Surrogate-model predictions

film of rubidium selenide (110) (Fm$\bar{3}$m) on indium antimonide (110) (F$\bar{4}$3m) / surrogate r2SCAN+rVV10 / work of separation (WoS): 0.46 J/m2
Fm-3m Pd(111) on Fd-3m Fe3O4(111) / surrogate r2SCAN+rVV10 / work of separation (WoS): 3.46 J/m2
film of Ba$_3$P$_{14}$(010) (P2$_1$/c) on MgSe$_2$(100) (Pa$\bar{3}$) / surrogate r2SCAN+rVV10 / work of separation (WoS): 0.38 J/m2
cubic perovskite-type potassium magnesium fluoride (110) covered by lanthanum(001) / surrogate r2SCAN+rVV10 (remark: this method failed a lab check: a work of adhesion's change between two substrates) / interfacial cleavage energy: 0.68 J/m2
Sn(100) on Y2Si2O7(111) (thortveitite structure) / surrogate r2SCAN+rVV10 (remark: this method failed a lab check: a work of adhesion's change between two substrates) / interfacial cleavage energy: 0.54 J/m2
film of zirconium(10$\bar{1}$1) (P6$_3$/mmc) on Gd$_2$BiO$_2$(001) (I4/mmm) / surrogate r2SCAN+rVV10 / work of separation (WoS): 2.91 J/m2
berlinite-type gallium phosphate (01$\bar{1}$2) covered by iron(110) / surrogate r2SCAN+rVV10 (remark: this method failed a lab check: a work of adhesion's change between two substrates) / interfacial cleavage energy: 1.73 J/m2
film of RbAgO(110) (I4/mmm) on KSmS$_2$(0001) (R$\bar{3}$m) / surrogate r2SCAN+rVV10 / work of separation (WoS): 0.36 J/m2
film of Nb$_3$Al$_2$C(100) (P4$_1$32) on indium(101) (I4/mmm) / surrogate r2SCAN+rVV10 / work of separation (WoS): 2.36 J/m2
film of platinum silicide (011) (Pnma) on Ta$_2$Se(001) (P4/nmm) / surrogate r2SCAN+rVV10 / work of separation (WoS): 0.71 J/m2
film of hafnium(10$\bar{1}$0) (P6$_3$/mmc) on cadmium bromide (0001) (P6$_3$mc) [4H polytype] / surrogate r2SCAN+rVV10 (remark: this method failed a lab check: work of separation) / work of separation (WoS): 0.75 J/m2
film of molybdenum disulfide (0001) (R3m) on sodium iodide (100) (Fm$\bar{3}$m) / surrogate r2SCAN+rVV10 / work of separation (WoS): 0.22 J/m2
film of CoGa(110) (Pm$\bar{3}$m) on strontium hafnate (101) (Pnma) / surrogate r2SCAN+rVV10 (remark: this method failed a lab check: work of separation) / work of separation (WoS): 1.39 J/m2
film of beryllium sulfide (110) (F$\bar{4}$3m) on indium monoselenide (0001) (P6$_3$/mmc) / surrogate r2SCAN+rVV10 / work of separation (WoS): 0.22 J/m2
film of LaPb$_3$(100) (Pm$\bar{3}$m) on Ti$_3$Ge(110) (I$\bar{4}$) / surrogate r2SCAN+rVV10 / work of separation (WoS): 1.97 J/m2
film of niobium diselenide (0001) (P6$_3$/mmc) on silver tetrafluoroaurate (112) (I4/mcm) / surrogate r2SCAN+rVV10 (remark: this method failed a lab check: work of separation) / work of separation (WoS): 0.26 J/m2
film of Hf$_3$AlN(001) (Cmcm) on terbium arsenide (100) (Fm$\bar{3}$m) / surrogate r2SCAN+rVV10 / work of separation (WoS): 2.04 J/m2
film of barium orthovanadate (01$\bar{1}$2) (R$\bar{3}$m) on Gd$_3$BiO$_3$(100) (C2/m) / surrogate r2SCAN+rVV10 / work of separation (WoS): 1.21 J/m2
film of AuZn(100) (Pm$\bar{3}$m) on indium disilicate (010) (C2/m) / surrogate r2SCAN+rVV10 (remark: this method failed a lab check: work of separation) / work of separation (WoS): 2.14 J/m2
Al-terminated γ-LiAlO2-type lithium aluminate (101) covered by strontium(001) / surrogate r2SCAN+rVV10 (remark: this method failed a lab check: a work of adhesion's change between two substrates) / interfacial cleavage energy: 1.63 J/m2
film of manganese arsenide (10$\bar{1}$0) (P6$_3$/mmc) on AlInAs$_2$(001) (P$\bar{4}$m2) [zincblende (100)] / surrogate r2SCAN+rVV10 (remark: this method failed a lab check: work of separation) / work of separation (WoS): 0.88 J/m2
HfH₂(101)/Ag₂BaSnSe₄(010) interface / surrogate r2SCAN+rVV10 (remark: this method failed a lab check: work of separation) / work of separation (WoS): 1.28 J/m2
film of nickel monoaluminide (110) (Pm$\bar{3}$m) on sodium sulfide (110) (Fm$\bar{3}$m) / surrogate r2SCAN+rVV10 (remark: this method failed a lab check: work of separation) / work of separation (WoS): 0.67 J/m2
Tl(0001) on SrO(110) (rock salt structure) / surrogate r2SCAN+rVV10 (remark: this method failed a lab check: a work of adhesion's change between two substrates) / interfacial cleavage energy: 0.87 J/m2